crystal & space group & system & method & remark & result \\
\hline
amorphous WO$_{3}$-In$_{2}$O$_{3}$-SiO$_{2}$-Ga$_{2}$O$_{3}$ (15.1 mol% In$_{2}$O$_{3}$, 12 mol% SiO$_{2}$ and 5.4 mol% Ga$_{2}$O$_{3}$, balance WO$_{3}$) & - & - & ML-r2SCAN+rVV10 & a learned potential made the glass & density 5.5 g/cm^3 \\
Sr2CoN & I4/mcm & - & ML-r2SCAN & - & predicted bandgap energy 0.0 eV \\
orthorhombic MnS & Cmmm & (010) surface & ML-BEEF-vdW, on RPBE's structures & - & E$_{ads}$(N) from BEEF-vdW 1.6 eV \\
tetragonal Ba$_{3}$LaAlB$_{2}$TePd$_{11}$ & I-4 & - & ML-r2SCAN & - & predicted bandgap energy 0.0 eV \\
Pnma ScAlO3(001) on Cmc21 K2Se3(100), fit 2 & - & - & ML-r2SCAN+rVV10 & this method failed a lab check & W$_{sep}$ 0.6 J m-2 \\
monoclinic PaTc$_{5}$C$_{5}$ & Cm & - & ML-r2SCAN & - & shear modulus of elasticity 145 GPa \\
orthorhombic Na$_{2}$AgPd$_{3}$Au$_{3}$O$_{12}$ & Imma & - & ML-r2SCAN+U & - & predicted bandgap energy 0.5 eV \\
Ta$_{2}$C(10-10) (P-3m1) deposited on Cu(111) (Fm-3m), fit 2 & - & - & ML-r2SCAN+rVV10 & this method failed a lab check & W$_{sep}$ 4.0 J m-2 \\
cubic MgAl$_{6}$P$_{4}$Te$_{4}$ & F-43m & - & ML-r2SCANh & without LO-TO splitting & highest Γ-point phonon frequency 446 cm⁻¹ \\
ZrN on a Si(110) substrate & - & - & ML-r2SCAN with HSE06 band edges & this method failed a lab check & n-SBH 0.5 eV \\
InP/In0.4375Al0.4375Ga0.125As0.875P0.125 on In0.9375Ga0.0625As(001) & - & - & ML-HSE06 + SOC & this method failed a lab check & ΔE$_{c}$ (In$_{0.4375}$Al$_{0.4375}$Ga$_{0.125}$As$_{0.875}$P$_{0.125}$ relative to InP) 0.1 eV \\
orthorhombic Bi$_{2}$GeO$_{5}$ & Cmc2$_{1}$ & interstitial hydrogen (H$_{i}$), under the most favorable growth conditions for the defect & ML-r2SCAN with HSE06 band edges & further charges may be stable & energy of defect formation with the Fermi level at the gap centre 0.4 eV \\